ML estimates (not calculations):

a Mg contact to ZnSe(110) was studied in ML-DFT (r2SCAN), where its specific interfacial energy equals -1.1 J/m^2.
Within ML-r2SCAN+rVV10 on a learned potential's paths, S migration by the interstitial mechanism in CsErS2 (P63/mmc) (path: the easiest) is found to have a migration energy of 0.4 eV.